Machine-learning estimates for real and hypothetical materials (not simulated directly).

[ML-r2SCAN+rVV10] RuAl (110) bonded to YAlO3 (001) (remark: this method failed a lab check): interface separation energy = 1.70 J m-2
[ML-r2SCAN+rVV10] Pt3Sn(111) on MoB2(10−14) (rhombohedral MoB2 structure) (remark: this method failed a lab check): interface separation energy = 3.27 J m-2
[ML-r2SCAN+rVV10] Cr(110) on CoSi2(110) (fluorite structure) (remark: this method failed a lab check): interface separation energy = 4.38 J m-2
[ML-r2SCAN+rVV10] Fe (110) bonded to LaScO3 (001) (remark: this method failed a lab check): interface separation energy = 1.84 J m-2